Estimates from a network trained on simulations for real and hypothetical materials (not first-principles results).

## Zr$_{3}$O (10$\bar{1}$1)/hexagonal BN (0001)
ML-r2SCAN+rVV10 with HSE06 band edges results
remark: this method failed a lab check
electron barrier: 1.50 eV

## Mg3RhCu (Cmcm), (010) surface
ML-DFT-r2SCAN results
work function: 3.45 eV

## Ir$_{3}$In$_{12}$AlMg$_{4}$(114) slab (I4mm)
ML-DFT-r2SCAN results
work function: 4.07 eV

## ordered Ca$_{2}$Tc$_{2}$Te$_{3.5}$Se$_{3.5}$ (P$\bar{1}$)
ML-r2SCAN+U results
bulk modulus: 33.1 GPa

## amorphous SiO2/HfO2 with an oxide layer of 75% C and 25% Te
ML-DFT-r2SCAN results
remark: a learned potential made the glass; this method failed a lab check; the HfO2 is largely crystalline
threshold shift: -0.894 V

## Nb$_{2}$MgBi$_{2}$O$_{9}$ (I4/mmm)
ML-DFT-r2SCAN results
electronic permittivity by r2SCAN: 5.95

## Ag$_{2}$Sb$_{4}$O$_{11}$ (R$\bar{3}$c)
ML-DFT-r2SCAN results
mean lattice thermal conductivity with one isotope of each element at 300 K by the Boltzmann equation in r2SCAN: 1.88 W/(m K)

## La$_{3}$LiGeS$_{7}$ (Pbam)
ML-DFT-r2SCAN results
mean electron effective mass: 0.87 m_e

## Gd3Si5 on CdS(000-1)
ML-DFT-r2SCAN results
interface energy: -1.30 J/m²

## Cd$_{3}$SbCl$_{3}$ (Pm)
ML-r2SCAN+rVV10 results
estimated band gap: 0.89 eV

## In$_{x}$Ga$_{1-x}$As (x = 0.5625)/GaAs$_{1-x}$Sb$_{x}$ (x = 0.4375) interface, pseudomorphic on InP(001)
ML-HSE06 with spin–orbit coupling results
remark: this method failed a lab check
electron barrier from the first layer into the second: 0.43 eV

## HgZnAlK$_{2}$H$_{7}$ (P1)
ML-DFT-r2SCAN results
hole mass: 1.16 m_e

## SnO monolayer supported on HfTe$_{2}$
ML-r2SCAN+rVV10 with HSE06 band edges results
remark: this method failed a lab check
electron barrier: 2.63 eV

## TaSn$_{2}$/Si (001) metal-semiconductor junction, with Mo segregation
ML-r2SCAN with HSE06 band edges results
remark: this method failed a lab check
electron barrier: 0.54 eV

## ZnSr$_{2}$O$_{3}$ (Pnma), C at the O position (CO)
ML-DFT-HSE06 results
remark: further charges may be stable
transition level above valence band (0/-1): 2.97 eV

## TiNbLaO$_{x}$ glass (Ti:Nb:La = 78:15:7)
ML-r2SCAN+rVV10 results
remark: a learned potential made the glass
Young's modulus: 113 GPa

## Zn$_{2}$CdSe$_{3}$ (Cmc2$_{1}$)
ML-r2SCANh results
estimated band gap: 2.18 eV

## ordered MnTe$_{0.25}$Se$_{0.75}$ (Amm2)
ML-r2SCAN+rVV10 results
formation energy: -0.77 eV/atom

## SrBa$_{2}$O$_{3}$ (Immm), La at the Ba position (LaBa)
ML-DFT-HSE06 results
remark: further charges may be stable
transition level above valence band (+1/0): 3.60 eV

## Si$_{0.63}$B$_{0.2}$Zr$_{0.17}$O$_{x}$ glass
ML-r2SCAN+rVV10 results
remark: a learned potential made the glass
density: 2.63 g/cm³

## Ru(0001) on MgO(001) (rock salt structure)
ML-r2SCAN+rVV10 with HSE06 band edges results
electron barrier: 3.77 eV

## W$_{0.38}$Ta$_{0.28}$Si$_{0.19}$Al$_{0.15}$O$_{x}$ glass
ML-r2SCAN+rVV10 results
remark: a learned potential made the glass
density: 5.10 g/cm³

## OsVBiO$_{5}$ (C2/c)
ML-DFT-HSE06 results
estimated band gap: 0.81 eV

## SrNd2Se4 (I-42d), at 300 K
ML-r2SCAN+rVV10 results
isotopically pure lattice thermal conductivity: 1.50 W/(m K)

## AlYGeO$_{5}$ (C2/c), vacant Ge site (VGe)
ML-DFT-HSE06 results
remark: further charges may be stable
transition level above valence band (+1/0): 1.90 eV

## In$_{x}$Ga$_{1-x}$P (x = 0.875)/In$_{x}$Al$_{1-x}$As (x = 0.4375) interface, pseudomorphic on InP(110)
ML-HSE06 with spin–orbit coupling results
remark: this method failed a lab check
electron barrier from the first layer into the second: 0.31 eV

## Bi$_{2}$Ba$_{4}$O (I4mm)
ML-DFT-r2SCAN results
formation energy: -1.72 eV/atom

## bilayer TaTe$_{2}$
ML-r2SCAN+rVV10 results
remark: this method failed a lab check
work of separation: 0.413 J/m²

## BePd$_{2}$Zr (Fm$\bar{3}$m)
ML-DFT-r2SCAN results
shear modulus: 20.9 GPa

## VNaN$_{2}$ (C2/c)
ML-DFT-r2SCAN results
formation energy: -0.87 eV/atom

## K2LiSb (P-4)
ML-r2SCAN+rVV10 results
hole mass: 2.86 m_e

## Rb2TiCl6 (Fm-3m)
ML-r2SCAN and r2SCAN+rVV10 results
static dielectric constant: 6.9